Estimates for ideal, clean interfaces

compound; method; work of separation (WoS) [J/m^2]
Fd-3m Ge(100) on Pm-3m SrTiO3(110); ML-estimated r2SCAN+rVV10; 1.15
YSi2(11-20) (P6/mmm) on top of MgAu(111) (Pm-3m); ML-estimated r2SCAN+rVV10; 1.72